Estimates, from a fitted model

# ML-estimated resistivity ρ [μΩ cm]
Ga9Y11Pd4: 85
Au0.6Eu0.4: 53
GdGa$_{0.69}$Sn$_{1.31}$: 74
CdAl$_2$: 7.7
Ag$_{0.6}$In$_{0.4}$: 13.0
Sn$_2$PtBa$_2$: 139
RuLiCr$_3$: 32.6
Na$_5$Ge$_2$: 92
Zr$_2$Ge (I4/mcm, #140): 36.0
NiGeRh (P6$_3$/mmc, #194): 109
Cu$_3$Sb$_7$: 44.0
Ru$_2$RbAs$_2$: 88
B2 C1 Co2 Dy1: 52
Ca$_2$GeO: 88
SbAs$_2$: 77
Li6In23Pt12: 19.0
Ce0.91Fe3.92Os0.08Sb11.97: 162
Re$_3$Si: 83
AlCHf1.57Nb0.43: 39.2
PdMnO2: 13.9
Zr$_5$AlSb$_2$: 116
Zr5As3: 341
SnCo$_2$Lu (I4/mmm, #139): 45.0
Ce$_3$Si: 191